Surrogate-model predictions

| crystal | functional | interface separation energy [J/m2] |
|---|---|---|
| Ir (110)/Rh (100) interface | estimated r²SCAN+rVV10 | 5.19 |